Estimated by a model fitted to DFT

A complex of Fe in place of one Hf atom and a Fe interstitial in m-HfO2 was studied in estimated HSE06 (remark: shallow levels aren't counted), where its E(0/-1) − E_VBM equals 3.26 eV.